{"compound": "amorphous Si65Al35 oxynitride with 63% N", "method": "ML-r2SCAN+rVV10", "remark": "a learned potential made the glass", "formation energy per atom (E_form) [eV per atom]": -1.79}
{"compound": "ZnS₁₋ₓTeₓ (x = 0.3125)/CdS heterojunction, coherently strained to (110)-oriented GaAs", "method": "ML-HSE06+SOC", "remark": "this method failed a lab check", "conduction band offset (CdS relative to ZnS₀.₆₈₇₅Te₀.₃₁₂₅) [eV]": -0.72}